Surrogate-model predictions

Crystal & Method & Remark & Work of separation [J/m²] \\
\hline
orthorhombic SnS (100) deposited on rhombohedral LaCuO$_2$ (01-12) & surrogate r2SCAN+rVV10 & - & 0.62 \\
PtSi (111)–Pb (001) interface & surrogate r2SCAN+rVV10 & this method has passed no lab check, and failed one on pairs that react & 1.4 \\
cubic PtSn$_2$ (110) deposited on pyrochlore-type La$_2$Zr$_2$O$_7$ (110) & surrogate r2SCAN+rVV10 & this method failed a lab check: work of separation & 0.56 \\
Pm-3m ScRh3(110) on Pbam Y4C5(010) & surrogate r2SCAN+rVV10 & - & 4.03 \\
R-3m As(0001) on Fm-3m NbN(100) & surrogate r2SCAN+rVV10 & - & 1.05 \\
anti-ThCr2Si2-type Gd$_2$BiO$_2$ (101) deposited on B2 TmTl (110) & surrogate r2SCAN+rVV10 & - & 1.59 \\
cubic LuMg (110) deposited on CsCl-type YAg (110) & surrogate r2SCAN+rVV10 & - & 2.49 \\
Cu3Au-type NbIr$_3$ (100) deposited on cubic TiN (100) & surrogate r2SCAN+rVV10 & - & 2.93 \\